ML estimates for possibly hypothetical materials

crystal  space group  case  theory  remark  result
Nd3ONTe2  C2/m  O-on-Te antisite defect, under the most favorable growth conditions for the defect  ML-r2SCAN with HSE06 band edges  further charges may be stable  defect formation enthalpy with the Fermi energy at midgap 1.59 eV
ordered Ge0.75Si0.25  P-4m2  interstitial H atom  an ML model of the study of a defect (r2SCAN, against HSE06's band edges)  further charges may be stable  formation energy of the defect with the Fermi level at mid-gap, under growth conditions that favour it 2.12 eV
Ag2GaAlS4  I-4  Ga-on-Ag antisite defect, under the most favorable growth conditions for the defect  ML-r2SCAN with HSE06 band edges  further charges may be stable  defect formation enthalpy with the Fermi energy at midgap 1.45 eV
BP  F-43m  Se-on-P substitution  an ML model of the study of a defect (r2SCAN, against HSE06's band edges)  further charges may be stable  formation energy of the defect with the Fermi level at mid-gap, under growth conditions that favour it 1.45 eV
CdBeTe2  Cm  Te-on-Cd antisite defect, under the most favorable growth conditions for the defect  ML-r2SCAN+rVV10 with HSE06 band edges  further charges may be stable  defect formation enthalpy with the Fermi energy at midgap 1.44 eV
CdZn3S4  I-42m  interstitial S, in the growth that favours it most  ML-r2SCAN with HSE06 band edges  further charges may be stable  defect formation enthalpy with the Fermi energy at midgap 1.96 eV
KNaO  Pnma  native K interstitial, under the most favorable growth conditions for the defect  ML-r2SCAN+rVV10 with HSE06 band edges  further charges may be stable  defect formation enthalpy with the Fermi energy at midgap 2.27 eV
hanawaltite (Hg7O3Cl2)  -  interstitial Cu atom  an ML model of the study of a defect (r2SCAN, against HSE06's band edges)  further charges may be stable  formation energy of the defect with the Fermi level at mid-gap, under growth conditions that favour it 0.77 eV
Tl2MgSe2  R-3m  N on Se's site, in the growth that favours it most  ML-r2SCAN+rVV10 with HSE06 band edges  further charges may be stable  defect formation enthalpy with the Fermi energy at midgap 2.18 eV
SrY2S4  Pnma  N-on-S substitution, under the most favorable growth conditions for the defect  ML-r2SCAN with HSE06 band edges  further charges may be stable  defect formation enthalpy with the Fermi energy at midgap 1.67 eV
AgMg2AlSe4  Cm  interstitial H  an ML model of the study of a defect (r2SCAN+rVV10, against HSE06's band edges)  further charges may be stable  formation energy of the defect with the Fermi level at mid-gap, under growth conditions that favour it 1.47 eV
ordered AlAs0.5P0.5  P-4m2  Be-on-Al substitution, under the most favorable growth conditions for the defect  ML-r2SCAN with HSE06 band edges  further charges may be stable  defect formation enthalpy with the Fermi energy at midgap 0.47 eV
IrGeO4  I41/amd  O vacancy, in the growth that favours it most  ML-r2SCAN with HSE06 band edges  further charges may be stable  defect formation enthalpy with the Fermi energy at midgap 1.82 eV
ordered GaSb0.25P0.75  Pmn2_1  Sb-site vacancy, under the most favorable growth conditions for the defect  ML-r2SCAN+rVV10 with HSE06 band edges  further charges may be stable  defect formation enthalpy with the Fermi energy at midgap 2.28 eV
Li3InV2O8  P4332  Li on In's site  an ML model of the study of a defect (r2SCAN, against HSE06's band edges, with one trapped carrier's self-interaction removed)  further charges may be stable  formation energy of the defect with the Fermi level at mid-gap, under growth conditions that favour it 1.88 eV
ZnBeO2  Pna21  interstitial Mg  an ML model of the study of a defect (r2SCAN, against HSE06's band edges)  further charges may be stable  formation energy of the defect with the Fermi level at mid-gap, under growth conditions that favour it 3.15 eV
ordered Hg0.125Mg0.875Te  F-43m  Te-on-Hg antisite defect, under the most favorable growth conditions for the defect  ML-r2SCAN+rVV10 with HSE06 band edges  further charges may be stable  defect formation enthalpy with the Fermi energy at midgap 1.59 eV
elpasolite Cs2NaInF6  -  interstitial H atom, under the most favorable growth conditions for the defect  ML-r2SCAN with HSE06 band edges  further charges may be stable  defect formation enthalpy with the Fermi energy at midgap 0.87 eV
Ag2CdSnSe3S  Cm  F-on-S substitution, under the most favorable growth conditions for the defect  ML-r2SCAN+rVV10 with HSE06 band edges  further charges may be stable  defect formation enthalpy with the Fermi energy at midgap 1.12 eV
HgZnSi2P4  I-4  Ca-on-Zn substitution  an ML model of the study of a defect (r2SCAN, against HSE06's band edges)  further charges may be stable  formation energy of the defect with the Fermi level at mid-gap, under growth conditions that favour it 1.68 eV
InP  P6_3mc  Sb-on-In substitution  an ML model of the study of a defect (r2SCAN, against HSE06's band edges)  further charges may be stable  formation energy of the defect with the Fermi level at mid-gap, under growth conditions that favour it 1.30 eV
HfNBr  P4/nmm  Hf-site vacancy, under the most favorable growth conditions for the defect  ML-r2SCAN+rVV10 with HSE06 band edges  further charges may be stable  defect formation enthalpy with the Fermi energy at midgap 5.93 eV
In2Te5  Cc  interstitial Na atom  an ML model of the study of a defect (r2SCAN+rVV10, against HSE06's band edges)  further charges may be stable  formation energy of the defect with the Fermi level at mid-gap, under growth conditions that favour it 0.65 eV
CaTeO4  I4_1/a  Er-on-Ca substitution  an ML model of the study of a defect (r2SCAN, against HSE06's band edges)  further charges may be stable  formation energy of the defect with the Fermi level at mid-gap, under growth conditions that favour it -0.32 eV
ZnSc2S4  Imma  native Sc interstitial, under the most favorable growth conditions for the defect  ML-r2SCAN+rVV10 with HSE06 band edges  further charges may be stable  defect formation enthalpy with the Fermi energy at midgap -0.87 eV
triclinic CaSi2O5  -  Er-on-Ca substitution, under the most favorable growth conditions for the defect  ML-r2SCAN with HSE06 band edges  further charges may be stable  defect formation enthalpy with the Fermi energy at midgap -0.19 eV
ordered W0.5Mo0.5O3  Amm2  Sn-on-Mo substitution  an ML model of the study of a defect (r2SCAN, against HSE06's band edges)  further charges may be stable  formation energy of the defect with the Fermi level at mid-gap, under growth conditions that favour it 3.70 eV
ordered Ge0.125Si0.875C  P3m1  interstitial H atom  an ML model of the study of a defect (r2SCAN+rVV10, against HSE06's band edges)  further charges may be stable  formation energy of the defect with the Fermi level at mid-gap, under growth conditions that favour it 2.94 eV
Sr5Co2N4  P4/ncc  Fe on Co's site, in the growth that favours it most  ML-r2SCAN with HSE06 band edges  further charges may be stable  defect formation enthalpy with the Fermi energy at midgap 0.59 eV
Y3InO6  R-3  interstitial H, in the growth that favours it most  ML-r2SCAN with HSE06 band edges  further charges may be stable  defect formation enthalpy with the Fermi energy at midgap 0.91 eV
BaTiO3  I4/mcm  native Ti interstitial, under the most favorable growth conditions for the defect  ML-r2SCAN with HSE06 band edges  further charges may be stable  defect formation enthalpy with the Fermi energy at midgap -1.08 eV
TiO2  P2_1/c  F-on-O substitution, under the most favorable growth conditions for the defect  ML-r2SCAN with HSE06 band edges  further charges may be stable  defect formation enthalpy with the Fermi energy at midgap -0.86 eV